ML estimates for known or invented materials

ZrCo2RuB (space group P4/mmm), (112) surface by an ML model of the study of adsorption in HSE06+D4 (starting from r2SCAN's structures) → ΔE_H* (HSE06+D4) -1.16 eV